Machine-learning estimates, not calculations

NbRu(110)/Mg(0001) interface
functional: ML-estimated r2SCAN+rVV10
separation work: 2.74 J/m2

Cu(111) coating on TaB(111)
functional: ML-estimated r2SCAN+rVV10
remark: this method has passed no lab check, and failed one on pairs that react
ideal work of separation (W_sep): 3.65 J/m2

Im-3m Nb(110) on I-42d CuBS2(101)
functional: ML-estimated r2SCAN+rVV10
remark: this method failed a lab check: work of separation
separation work: 2.8 J/m2

BiNbO4(100)/CaNb2O4(010) interface
functional: ML-estimated r2SCAN+rVV10
separation work: 1.63 J/m2